compound; theory; remark; electron barrier [eV]
Pm-3m AuZn(111) on P63/mmc CaIn2P2(0001); ML-r²SCAN+rVV10 with HSE06 band edges; this method failed a lab check; 1.15
Ti2GaC(0001)/KLaO2(10-14) interface; ML-r²SCAN+rVV10 with HSE06 band edges; this method failed a lab check; 0.75
TiN(100)/BaO(100) interface; ML-r²SCAN+rVV10 with HSE06 band edges; this method failed a lab check; -0.01
cubic NbN(100)/Ca3As2S8(01-12) [R-3m] interface; ML-r²SCAN+rVV10 with HSE06 band edges; this method failed a lab check; 0.66
Pm-3m SrTl(111) on P42/mmc PtS(112); ML-r²SCAN+rVV10 with HSE06 band edges; this method failed a lab check; 0.71
Cu(100)/CoS(100) [Fm-3m] interface; ML-r²SCAN+rVV10 with HSE06 band edges; this method failed a lab check; 0.71
TiRu(111)/SrP(10-10) interface; ML-r²SCAN+rVV10 with HSE06 band edges; this method failed a lab check; 0.30
Zn(0001)/ZnF2(100) interface; ML-r²SCAN+rVV10 with HSE06 band edges; this method failed a lab check; 0.50
Zr2Ni(211)/Co3O4(100) interface; ML-r²SCAN+rVV10 with HSE06 band edges; this method failed a lab check; 1.15
PtSi(101)/KNbO3(100) interface; ML-r²SCAN+rVV10 with HSE06 band edges; this method failed a lab check; 0.08
NiSi2(111)/rhombohedral MoS2(0001) interface; ML-r²SCAN+rVV10 with HSE06 band edges; this method failed a lab check; 0.46
Ag(110)/CrSi2(10-10) interface; ML-r²SCAN+rVV10 with HSE06 band edges; this method failed a lab check; 1.13